Surrogate-model predictions for real and hypothetical materials

- MoBaO4 (space group I4_1/a), H interstitial: ML-r2SCAN with HSE06 band edges (remark: further charges may be stable) transition level above valence band (+1/0) 4.1 eV
- hexagonal SrAg5 (11-21)/trigonal Sm2O2Se (01-11) junction: ML-r2SCAN+rVV10 (remark: this method failed a lab check) work of separation 0.8 J/m²
- amorphous Ge0.22Si0.05S0.73: ML-r2SCAN+D3 (remark: a learned potential made the glass) estimated gap without tail states 2.5 eV
- Sn3Mn3O6N2 (space group R-3m): ML-DFT-HSE06 estimated band gap 1.4 eV
- CuNiO3 (space group Imm2): ML-DFT-r2SCAN (remark: without LO-TO splitting) top optical phonon 668 cm⁻¹
- VSc2Mg2PO10 (space group P222): ML-r2SCAN+U hole mass 9 m_e
- HfAl2O5 (space group Cmcm): ML-DFT-r2SCAN mean linear thermal expansion at 300 K 6 ppm/K
- Ru6Ca2P (space group Fm-3m): ML-DFT-r2SCAN energy of formation -0.1 eV per atom
- Pt15Pd2In6Al5 (space group P1): ML-DFT-r2SCAN estimated band gap 0.0 eV
- Cu3NiLa3 (space group C2/m): ML-DFT-r2SCAN shear modulus 12 GPa
- VSc2CoN4 (space group P4_2/mmc): ML-DFT-r2SCAN estimated band gap 0.0 eV
- MgRh/AlGaN2 (0001) Schottky contact: ML-r2SCAN with HSE06 band edges (remark: this method failed a lab check) electron barrier 1.9 eV
- Bi3Sr2As2 (space group C2/m): ML-r2SCAN+rVV10 plasma frequency 3.5 eV
- CdYbBaSbP (space group P4/mmm): ML-PBEsol+SOC resistivity at 300 K 64 μΩ cm
- amorphous Ge0.28As0.11Se0.61: ML-DFT-HSE06 (remark: a learned potential made the glass) estimated gap without tail states 2.2 eV
- Y6USi4Se3 (space group R3): ML-PBEsol+SOC resistivity at 300 K 70 μΩ cm
- Sc (0001) deposited on Ti-ended tetragonal perovskite-type PbTiO3 (100): ML-r2SCAN+rVV10 (remark: this method failed a lab check) work of separation 3.2 J/m²
- amorphous Si0.63Ga0.37O1.815: ML-r2SCAN+rVV10 (remark: a learned potential made the glass) Young's modulus 64 GPa
- MnGeS4 (space group C2/m): ML-r2SCAN+rVV10 energy of formation -0.5 eV per atom
- V2CrGaO6 (space group R3): ML-r2SCAN+U hole mass 7 m_e
- Rb4Zn6Si3As8 (space group P63/mmc): ML-DFT-r2SCAN estimated band gap 0.6 eV
- amorphous Al65As35 oxynitride with 12% N: ML-DFT-r2SCAN (remark: a learned potential made the glass) estimated gap with tail states 3.2 eV
- orthorhombic Nb5B6 (010)/orthorhombic PbBr2 (001) junction: ML-r2SCAN+rVV10 (remark: this method failed a lab check) work of separation 1.5 J/m²
- EuCuGa2 (space group Cmcm): ML-DFT-r2SCAN resistivity at 300 K 28 μΩ cm
- cubic Mo (110)/cubic MgSe (100) junction: ML-r2SCAN+rVV10 (remark: this method failed a lab check) work of separation 1.5 J/m²
- ML Bi2Te3 contacted by graphite: ML-r2SCAN+rVV10 unrelaxed work of separation 0.3 J/m²
- ordered FrTe0.5S1.5(10-2) (space group P2_1/c): ML-r2SCAN+rVV10 ionization potential 4.6 eV
- cubic RbCl (100)/monoclinic Ga2O3 (100) junction: ML-r2SCAN+rVV10 (remark: this method failed a lab check) work of separation 0.3 J/m²
- Fe7Si6Ni2Rh (space group Fmm2): ML-r2SCAN, quasi-harmonic to first order mean linear thermal expansion at 300 K by r2SCAN 11 10⁻⁶/K
- Al25Cu6Co21Ge2 (space group R-3m): ML-DFT-r2SCAN estimated band gap 0.0 eV
- Li3MgBe2P3 (space group P2221): ML-DFT-HSE06 estimated band gap 1.8 eV
- GaMg4Ba5 (space group P4/mmm): ML-DFT-r2SCAN estimated band gap 0.0 eV